Sr2DyNbO6 in P21/c, Zn on Nb's site | ML-r2SCAN with HSE06 band edges (remark: further charges may be stable; 4f levels left out) | transition level above valence band (0/-1) 1.22 eV
amorphous Si20Ge7S73 | an ML model of a learned potential | density 1.79 g/cm³
Os(0001) coating on Li3PO4(010) | ML-r2SCAN+rVV10 with HSE06 band edges | electron barrier 4.33 eV
Sr0.5Pb0.5Hf0.25Ge0.75O3/LaAlxSc1−xO3 (x = 0.75) interface on Sr0.5Pb0.5Hf0.25Ge0.75O3(001) | an ML model of a dielectric-dependent hybrid+SOC (remark: this method failed a lab check) | hole barrier from the first layer into the second 0.70 eV